## ruthenium(0001) in contact with hafnium nitride (110)
ML-r2SCAN+rVV10 results
remark: this method failed a lab check
work of adhesion (limited to the metal's work of cohesion): 4.19 J m-2